compound, space group, case, functional, κ_L [W m⁻¹ K⁻¹]
Al8Sb6SiTe, No. 216, at T = 300 K, ML-DFT (r2SCAN), 28